Machine-learning estimates, not calculations

estimated r²SCAN+rVV10 run on Pm-3m NdCd(100) on Im-3m Cr(110) finished: ideal work of separation (W_sep) = 2.69 J m⁻²
estimated r²SCAN+rVV10 run on Ta2AlC(0001) on an AuSn(10-11) substrate finished: ideal work of separation (W_sep) = 3.29 J m⁻²
estimated r²SCAN+rVV10 run on Ti-terminated Ti5Si3(10−11) covered by Ce(111) (remark: this method has passed no lab check, and failed one on pairs that react) finished: separation work = 2.84 J m⁻²
estimated r²SCAN+rVV10 run on Ni3Si(111) on a c-BN(111)B substrate (remark: this method failed a lab check: work of separation) finished: ideal work of separation (W_sep) = 3.05 J m⁻²
estimated r²SCAN+rVV10 run on Zr5Te4(110) on a HoTl(100) substrate finished: ideal work of separation (W_sep) = 1.77 J m⁻²
estimated r²SCAN+rVV10 run on TaB(101) covered by Os(0001) (remark: this method has passed no lab check, and failed one on pairs that react) finished: separation work = 5.21 J m⁻²
estimated r²SCAN+rVV10 run on P63/mmc MoS2(0001) on Fm-3m CdF2(110) finished: ideal work of separation (W_sep) = 0.32 J m⁻²
estimated r²SCAN+rVV10 run on cubic La(100) on a Sr3SiO(010) substrate (remark: this method failed a lab check: work of separation) finished: ideal work of separation (W_sep) = 1.2 J m⁻²